Pnma Ni2Si(001) on P-3m1 Ag2F(01-11) by ML-r2SCAN+rVV10 (remark: this method failed a lab check) => ideal work of separation 2.2 J/m^2
BaP8 (P-1), (100) surface, from the bulk band edges by ML-r²SCAN => ionization potential (IP) 4.5 eV